Summary
Cs2Th3Bi7O38
ML-estimated volume per atom: 17.4 Å³